Machine-learning estimates for materials that may not exist:

crystal & theory & remark & interfacial work of separation [J/m2] \\
\hline
Zn$_{2}$SnO$_{4}$ (001) (Imma) [spinel (100)] on top of YAg (110) (Pm$\bar{3}$m) & ML-r2SCAN+rVV10 & this method failed a lab check & 3.24 \\
WB (001) (I4$_{1}$/amd) on top of LiBr (100) (Fm$\bar{3}$m) & ML-r2SCAN+rVV10 & this method failed a lab check & 0.53 \\